1. amorphous SiO2/HfO2 with an oxide layer of 75% Dy and 25% W: ML-r²SCAN (remark: a learned potential made the glass; this method failed a lab check; the HfO2 is largely crystalline) threshold voltage shift -0.265 V
2. TaMoS4 in Pmma: ML-r2SCANh electronic contribution to the dielectric constant 12.0
3. Fm-3m KI(110) on I4/mcm RbN3(112): ML-r2SCAN+rVV10 with HSE06 band edges hole barrier from KI into RbN3 0.11 eV
4. ZnTe/GaSb0.5As0.5 on GaSb(001): ML-HSE06 + SOC (remark: this method failed a lab check) hole barrier from ZnTe into GaAs0.5Sb0.5 -0.58 eV